A fitted model's guesses for possibly hypothetical materials (not first-principles results)

Formula	Symmetry	Method	Result
monoclinic Tl(NH₃)₂F₃	No. 12	ML-r2SCAN+rVV10	electron effective mass m* 0.58 mₑ
orthorhombic ordered Zr₃In₀.₇₅Al₀.₂₅	No. 47	ML-r2SCAN	intraband plasma frequency 3.09 eV